beryllium silicon nitride (BeSiN₂) (space group P6₃/mmc) / ML-r2SCAN / predicted E_gap: 4.00 eV
KN₃O₁₁Ti (space group C2/c) / ML-r2SCAN+U / predicted E_gap: 2.33 eV
ordered MgSe₀.₅S₀.₅ (space group P4̄m2) / ML-r2SCAN / predicted E_gap: 3.51 eV
BiSc3Se6 (space group P21/m) / ML-r2SCAN+rVV10 / predicted E_gap: 1.35 eV
BaCoTe₃ (space group P2₁/c) / ML-r2SCAN / predicted E_gap: 0.00 eV
O₃Zr₄ (space group C2/m) / ML-r2SCAN / predicted E_gap: 0.00 eV
ordered Na₀.₅Li₀.₅InTeS (space group P3̄m1) / ML-r2SCAN+rVV10 / predicted E_gap: 1.02 eV
Au₄Ba₅Ge₄Zn₂₁ (space group P6̄) / ML-r2SCAN / predicted E_gap: 0.00 eV